formula & method & CPD [eV] \\
\hline
ThP(100)/NbAu$_{2}$(10-10) interface & ML-r²SCAN+rVV10 & -1.40 \\